Every entry in this file is a machine-learned estimate of what the listed functional would return, not a calculated or measured result. Some random noise has been added.

For reference, the surrogate r2SCAN interfacial segregation energy (energy at the preferred interface site, taking the semiconductor interior as zero) for the In_Si substitutional defect placed at the AuZn-on-Si(110) interface (remark: an idealized interface) is -1.1 eV.
Surrogate r2SCAN predicts the segregation energy (dopant energy at the best interface site minus that inside the semiconductor) for one Nb atom in an interstitial position at the boundary between Si(110) and a film of Ta5B6 (relaxed from COD 1511648) (remark: an idealized interface) to be about -1.88 eV.
System: the Mo3Ge (A15)/Si(001) heterointerface hosting Al on the Si sublattice (remark: an idealized interface); functional: surrogate r2SCAN; best-site segregation energy: -1.3 eV.
Evaluating the binding energy of the added interstitial for the complex formed when the Fe_i defect joins the vacancy-dopant cluster Sb4V in silicon (remark: all defects neutral) with surrogate HSE06 gives 1.16 eV.
Surrogate HSE06 puts the trapping energy (energy released when the neutral cluster binds one more neutral interstitial) for the defect in silicon made by adding the Au interstitial to a cluster of two Se substituted next to a vacancy at about 3.98 eV.
What does surrogate r2SCAN give for the segregation energy (energy change on moving the dopant from inside the semiconductor to its most stable interface site) of one C atom in an interstitial position at the interface between Ti3Pt5 and Si(111) (remark: an idealized interface)? -1.70 eV.
In the surrogate HSE06 description of Ge containing Au at an interstitial site attached to a vacancy whose nearest neighbours include four Zn (remark: all defects neutral), the stepwise interstitial binding energy is about 3.5 eV.
For the pairwise binding energy for a single H atom replacing O as a nearest neighbour of an extra Sc atom between lattice sites in hexagonal La2O3 (remark: all defects neutral), the surrogate HSE06 value is 2.4 eV.
Evaluating the incremental binding energy (separate cluster and interstitial minus the combined complex, all neutral) for germanium containing one Al atom in an interstitial position attached to the N2V complex with surrogate HSE06 gives 4.83 eV.
The short answer is that the surrogate r2SCAN interface segregation energy for an interstitial Hf atom at the interface that SiGe(001) forms with YCu2 (remark: an idealized interface) is -2.92 eV.
Result for interstitial W trapped by the Mg4V cluster in silicon, surrogate HSE06 level, trapping energy (energy released when the neutral cluster binds one more neutral interstitial): 2.2 eV.
At the surrogate r2SCAN level, the segregation energy (negative when the best interface site is more stable than a site inside the semiconductor) for the Pd interstitial at the boundary between Si(110) and a film of NbH2 (relaxed from COD 9009022) (remark: an idealized interface) is about -1.7 eV.
If surrogate HSE06 is used for one Sr atom in place of a host W atom and substitutional Mo on the W site on neighbouring sites in WS2 (P63/mmc), the resulting neutral-pair binding energy (positive when the pair is more stable than its separate neutral parts) is about 0.62 eV.
For Zn at an interstitial site at an interface site in the Sc3In/Si(110) stack (remark: an idealized interface), the surrogate r2SCAN segregation energy (best interface site versus semiconductor bulk, negative values favour pile-up) is about -1.9 eV.
This section concerns substitutional Ca and substitutional Sb in adjacent positions in the silicon lattice, whose pair stabilization energy (energy saved by combining two neutral defects into a neutral complex) in surrogate HSE06 is 1.53 eV.
If surrogate r2SCAN+rVV10 is used for the NiAl(110)-on-Sc-ended aluminium diboride-type ScB2(11-21) interface carrying 2.4 O atoms per square nanometre (remark: this method has passed no lab check, and failed one on pairs that react), the resulting interfacial work of separation is 1.8 J/m2.
With the surrogate HSE06 functional, the sequential binding energy (energy with which the preformed neutral cluster holds one further neutral interstitial) for the defect in Si made by adding one Zr atom in an interstitial position to a vacancy whose nearest neighbours include two Be works out to 3.6 eV.
This section concerns SiGe, ordered as zinc blende (the real alloy is random) with Cr at a site normally held by Si sitting right next to an extra Nb atom between lattice sites, whose defect binding energy (pair and separate parts all uncharged, positive means bound) in surrogate HSE06 is 2.3 eV.
